Machine-learning estimates, not calculations

{"compound": "m-HfO2", "system": "S_O-Be_i complex", "method": "surrogate HSE06", "binding energy for E_F pinned at mid-gap [eV]": 0.31}